{"compound": "YZn/Si(110) interface, with interfacial Ba", "method": "ML-r2SCAN", "interfacial energy γ [J/m^2]": -0.18}
{"compound": "Tl/GaN(0001̄) interface", "method": "ML-r2SCAN", "interfacial energy γ [J/m^2]": 1.64}
{"compound": "TiPt8 on AlGaSb2(110)", "method": "ML-r2SCAN", "interfacial energy γ [J/m^2]": -0.73}
{"compound": "PdSn4 on CdSe(0001)", "method": "ML-r2SCAN", "interfacial energy γ [J/m^2]": 0.39}
{"compound": "Ti5Ge3 on Si(001), with segregated Ga", "method": "ML-r2SCAN", "interfacial energy γ [J/m^2]": 0.73}
{"compound": "VSb₂/InAlP₂(110) interface", "method": "ML-r2SCAN", "interfacial energy γ [J/m^2]": 0.88}
{"compound": "TaNi₃/AlGaSb₂(001) interface", "method": "ML-r2SCAN", "interfacial energy γ [J/m^2]": 0.78}
{"compound": "Pt₂Sn₃/InAlAs₂(001) interface", "method": "ML-r2SCAN", "interfacial energy γ [J/m^2]": 0.76}
{"compound": "V₃Si/AlGaAs₂(110) interface", "method": "ML-r2SCAN", "interfacial energy γ [J/m^2]": 1.10}
{"compound": "TiIr on CdS(0001)", "method": "ML-r2SCAN", "interfacial energy γ [J/m^2]": -0.12}
{"compound": "Mn₅Ge₃/GaN(0001) interface", "method": "ML-r2SCAN", "interfacial energy γ [J/m^2]": 2.73}
{"compound": "Hf₃Si₂/6H-SiC(0001̄) interface", "method": "ML-r2SCAN", "interfacial energy γ [J/m^2]": 1.84}
{"compound": "Ta₂C/AlP(110) interface", "method": "ML-r2SCAN", "interfacial energy γ [J/m^2]": 1.30}
{"compound": "YZn/Si(001) interface, with interfacial Ti", "method": "ML-r2SCAN", "interfacial energy γ [J/m^2]": -0.28}
{"compound": "TaSi₂/Cd₂SeTe(001) interface", "method": "ML-r2SCAN", "interfacial energy γ [J/m^2]": 1.56}
{"compound": "W₅Si₃/ZnSe(110) interface", "method": "ML-r2SCAN", "interfacial energy γ [J/m^2]": 1.79}